{"formula": "La3Sn2S", "sg": "No. 71", "xc": "ML-PBEsol + SOC", "electrical resistivity at 300 K [μΩ cm]": 61}
{"formula": "BaPtIn3", "sg": "No. 107", "xc": "ML-PBEsol + SOC", "electrical resistivity at 300 K [μΩ cm]": 21.2}
{"formula": "Sc4Hf2TaWRu8", "sg": "No. 25", "xc": "ML-r2SCAN", "electrical resistivity at 300 K [μΩ cm]": 7.0}
{"formula": "LaPt4GaAl2", "sg": "No. 166", "xc": "ML-r2SCAN", "electrical resistivity at 300 K [μΩ cm]": 19.0}
{"formula": "Ga5Pt", "sg": "No. 65", "xc": "ML-PBEsol", "electrical resistivity at 300 K [μΩ cm]": 18.5}
{"formula": "Zr4TiZn", "sg": "No. 123", "xc": "ML-r2SCAN", "electrical resistivity at 300 K [μΩ cm]": 81}
{"formula": "ThTa2", "sg": "No. 194", "xc": "ML-PBEsol + SOC", "electrical resistivity at 300 K [μΩ cm]": 94}
{"formula": "CaGaCu6SiPd5", "sg": "No. 31", "xc": "ML-r2SCAN", "electrical resistivity at 300 K [μΩ cm]": 13.5}